Surrogate-model predictions

Crystal  Symmetry  System  Theory  Remark  Result
4H-SiC  -  interstitial chromium atom adjacent to a chlorine-for-silicon substitution  ML-estimated hybrid DFT (HSE06)  shallow levels aren't counted  (1+/0) donor level above the valence band 1.88 eV
diamond cubic Si  Fd-3m  interstitial lithium atom adjacent to a substitutional palladium atom  surrogate hybrid DFT (HSE06)  -  pairing energy (energy released on pairing) for Pd_{Si} (q = 0) + Li_{i} (q = +1) ⇌ (Pd_{Si}–Li_{i}) (q = +1) 0.32 eV
polar orthorhombic HfO2  -  palladium diffusing interstitially, q=+2  ML-estimated DFT (r2SCAN)  -  migration barrier 2.28 eV
HfSiO4  I41/amd  La on Hf's site next to a vacancy of O  ML-estimated hybrid DFT (HSE06)  -  pairing energy (energy released on pairing) for neutral pair from neutral constituents 3.58 eV
beta-Ga2O3  C2/m  Li on Ga's site next to Mo on Ga's site  ML-predicted hybrid DFT (HSE06)  shallow levels aren't counted  acceptor ionization energy (0/1−) 2.91 eV
cuprite Cu2O  -  missing copper atom adjacent to a lutetium-for-copper substitution  ML-hybrid DFT (HSE06)  -  pairing energy (energy released on pairing) for Lu_{Cu} (q = +2) + v_{Cu} (q = -1) ⇌ (Lu_{Cu}–v_{Cu}) (q = +1) 1.8 eV
β-Si3N4  -  strontium-for-silicon substitution adjacent to a tin-for-silicon substitution  surrogate hybrid DFT (HSE06)  -  pairing energy (energy released on pairing) for Sn_{Si} (q = 0) + Sr_{Si} (q = -2) ⇌ (Sn_{Si}–Sr_{Si}) (q = -2) -0.02 eV
monoclinic ZrO2  -  nickel-for-zirconium substitution adjacent to a barium-for-zirconium substitution  estimated hybrid DFT (HSE06)  shallow levels aren't counted  (2−/4−) transition level above the valence band 2.35 eV
ordered Hf0.5Zr0.5O2  Pc  iron-for-hafnium substitution adjacent to a boron-for-hafnium substitution, ordered alloy phase  ML-hybrid DFT (HSE06)  -  pairing energy (energy released on pairing) for B_{Hf} (q = -1) + Fe_{Hf} (q = -2) ⇌ (B_{Hf}–Fe_{Hf}) (q = -3) 0.08 eV
wurtzite GaN  -  interstitial hydrogen atom adjacent to an interstitial copper atom  surrogate hybrid DFT (HSE06)  shallow levels aren't counted  (2+/0) transition level above the valence band 2.14 eV
GeO2  P42/mnm  Ca migration by the interstitial mechanism, rutile, charge +2  ML-predicted DFT (r2SCAN)  -  migration barrier 0.66 eV
cubic GaAs  -  interstitial cobalt atom adjacent to a missing arsenic atom  estimated hybrid DFT (HSE06)  shallow levels aren't counted  (2+/0) transition level above the valence band 0.36 eV
zinc-blende ZnSe  -  germanium diffusing interstitially, q=+4  surrogate hybrid DFT (HSE06)  -  migration barrier 1.73 eV
α-Al2O3  -  zinc-for-aluminum substitution adjacent to an iron-for-aluminum substitution  estimated hybrid DFT (HSE06)  -  pairing energy (energy released on pairing) for Fe_{Al} (q = +2) + Zn_{Al} (q = 0) ⇌ (Fe_{Al}–Zn_{Al}) (q = +2) 0.25 eV
h-BN  P6_3/mmc  interstitial chlorine atom adjacent to antisite nitrogen on the boron sublattice  estimated hybrid DFT (HSE06)  shallow levels aren't counted  acceptor ionization energy (0/1−) 4.08 eV
alpha-Ge  -  interstitial iron atom adjacent to a substitutional sulfur atom  ML-predicted hybrid DFT (HSE06)  -  pairing energy (energy released on pairing) for Fermi energy at mid-gap 0.83 eV